Surrogate-model predictions

monoclinic Ga2O3, Na_Ga-Ga_i complex
functional: ML-predicted HSE06
complex binding energy for total charge +2: 2.7 eV

baddeleyite-type HfO2, complex of indium on the hafnium site and a manganese atom occupying a hafnium site
functional: ML-estimated HSE06
binding energy (positive if they attract) (In_Hf(0) + Mn_Hf(+1) → In_Hf–Mn_Hf(+1)): 0.58 eV

orthorhombic Si2N2O, substitutional Ag on the Si site as a nearest neighbour of the Ge-on-Si substitution
functional: surrogate HSE06
fixed-charge binding energy for Ag_Si(-1) + Ge_Si(0) → Ag_Si–Ge_Si(-1): 0.24 eV

bulk 2H-MoS2, complex of fluorine on the sulfur site and substitutional selenium on the sulfur sublattice
functional: estimated HSE06
binding energy (positive if they attract) (F_S(+1) + Se_S(0) → F_S–Se_S(+1)): 0.03 eV

C in Fd-3m, As on the C site paired with Pd at a C site
functional: surrogate HSE06
complex binding energy for total charge 0: 1.74 eV

alpha-Al2O3, C substituting for Al with Ta on the Al sublattice as its nearest neighbour
functional: estimated HSE06
binding energy (positive if they attract) (C_Al(-1) + Ta_Al(0) → C_Al–Ta_Al(-1)): 3.17 eV

HfZrO4 in Pc, nearest-neighbor pair of substitutional Zn on the Hf sublattice and substitutional As on the O sublattice, an ordered alloy
functional: estimated HSE06
binding energy for all-neutral constituents: 4.6 eV

SiGe, ordered as zinc blende (the real alloy is random), complex of a single Hf atom replacing Si and the As_Si substitutional defect at nearest-neighbour separation
functional: surrogate HSE06
binding energy of the +1 complex: 0.04 eV

wurtzite ZnO in P63mc, nearest-neighbor pair of substitutional rhenium on the zinc sublattice and copper in place of one zinc atom
functional: surrogate HSE06
binding energy (positive if they attract) (Cu_Zn(0) + Re_Zn(+1) → Cu_Zn–Re_Zn(+1)): 0.44 eV

alpha-SnO in P4/nmm, 1NN complex of one W atom in place of a host Sn atom with the Si-on-O substitution
functional: ML-predicted HSE06
binding energy (positive if they attract) (Si_O(0) + W_Sn(0) → Si_O–W_Sn(0)): 0.67 eV

zinc-blende GaAs in F-43m, Sn on Ga's site next to interstitial Li
functional: ML-HSE06
charge-neutral pair binding energy: -0.05 eV

GaN, vanadium in an interstitial position neighboring a Li-on-Ga substitution
functional: ML-predicted HSE06
binding energy (positive if they attract) (Li_Ga(-1) + vanadium_i(+3) → Li_Ga–vanadium_i(+2)): 3.5 eV